Properties predicted by machine learning for real and hypothetical materials

Sn(100) on Ga2O3(11−20) (corundum structure)
functional: ML-r²SCAN+rVV10 with HSE06 band edges
electron injection barrier: 0.38 eV

monoclinic Gd2CdHfO6 (space group P21/c)
functional: ML-r2SCAN
remark: without LO-TO splitting
highest optical phonon frequency at Γ: 678 cm⁻¹